Calculated results with some random noise added

Formula & Symmetry & Case & Functional & Remark & Result \\
\hline
cubic gallium arsenide & - & vacancy–Cu defect pair (v$_\text{As}$–Cu$_\text{Ga}$) & approximate HSE06 hybrid DFT & v_As can rearrange into a lower defect & binding energy (> 0 is attractive) for (Cu$_\text{Ga}$-v$_\text{As}$)$^{1+}$ from Cu$_\text{Ga}^{0}$ + v$_\text{As}^{1+}$ 1.31 eV \\
2H-tungsten diselenide & - & vacancy–N defect pair (v$_\text{W}$–N$_\text{Se}$) & approximate HSE06 hybrid DFT & - & binding energy (> 0 is attractive) for n-type limit, E$_F$ = E$_c$ -0.62 eV \\
diamond cubic silicon & Fd$\bar{3}$m & Ge–Au defect pair (Ge$_\text{Si}$–Au$_\text{Si}$) & approximate HSE06 hybrid DFT & - & charge-state transition level (1+/0) referenced to the VBM -0.03 eV \\
rhombohedral LaAlO3 & R-3c & Ca on La's site next to a vacancy of Al & approximate HSE06 hybrid DFT & the host may rearrange around Ca_La–v_Al(+1); a lower state of Ca_La–v_Al(+1) may be missing; the host may rearrange around v_Al(+2); a lower state of v_Al(+2) may be missing & binding energy (> 0 is attractive) for (Ca$_\text{La}$-v$_\text{Al}$)$^{1+}$ from Ca$_\text{La}^{1-}$ + v$_\text{Al}^{2+}$ 1.69 eV \\
zinc-blende silicon carbide & - & vacancy–N defect pair (v$_\text{C}$–N$_\text{C}$) & approximate HSE06 hybrid DFT & - & binding energy (> 0 is attractive) for (N$_\text{C}$-v$_\text{C}$)$^{3+}$ from N$_\text{C}^{1+}$ + v$_\text{C}^{2+}$ -1.4 eV \\
θ-Al2O3 & C2/m & Mg on Al's site next to N on O's site & approximate HSE06 hybrid DFT & - & charge-state transition level (1+/0) referenced to the VBM 1.86 eV \\
rutile tin dioxide & P4$_2$/mnm & Zn–Ta defect pair (Zn$_\text{Sn}$–Ta$_\text{Sn}$) & approximate HSE06 hybrid DFT & - & binding energy (> 0 is attractive) for (Ta$_\text{Sn}$-Zn$_\text{Sn}$)$^{1-}$ from Ta$_\text{Sn}^{1+}$ + Zn$_\text{Sn}^{2-}$ 1.42 eV \\
hexagonal lanthana & - & Zr–Si defect pair (Zr$_\text{La}$–Si$_\text{La}$) & approximate HSE06 hybrid DFT & the host may rearrange around Si_La–Zr_La(0) & binding energy (> 0 is attractive) for (Si$_\text{La}$-Zr$_\text{La}$)$^{0}$ from Si$_\text{La}^{1-}$ + Zr$_\text{La}^{1+}$ 0.37 eV \\
HfO2 & Pca21 & Ta on Hf's site next to interstitial H & approximate HSE06 hybrid DFT & - & charge-state transition level (0/1-) referenced to the VBM 4.91 eV \\
cuprite (copper(I) oxide) & - & H–Cl defect pair (H$_\text{i}$–Cl$_\text{O}$) & approximate HSE06 hybrid DFT & - & binding energy (> 0 is attractive) for (Cl$_\text{O}$-H$_\text{i}$)$^{0}$ from Cl$_\text{O}^{0}$ + H$_\text{i}^{0}$ 1.6 eV \\
rutile titanium dioxide & P4$_2$/mnm & H–Ga defect pair (H$_\text{i}$–Ga$_\text{Ti}$) & approximate HSE06 hybrid DFT & sensitive to the host's soft mode & binding energy (> 0 is attractive) for Fermi level at the host's own trapped electron's level 0.22 eV \\
monoclinic ordered Hf$_{0.5}$Zr$_{0.5}$O$_2$ & Pc & Ta–F defect pair (Ta$_\text{Hf}$–F$_\text{O}$), modeled as an ordered alloy & approximate HSE06 hybrid DFT & F_O–Ta_Hf(-6) may not be converged; some electrons of F_O–Ta_Hf(-6) may be the host's own; Ta_Hf(-5) may not be converged & binding energy (> 0 is attractive) for (F$_\text{O}$-Ta$_\text{Hf}$)$^{6-}$ from F$_\text{O}^{1-}$ + Ta$_\text{Hf}^{5-}$ 0.54 eV \\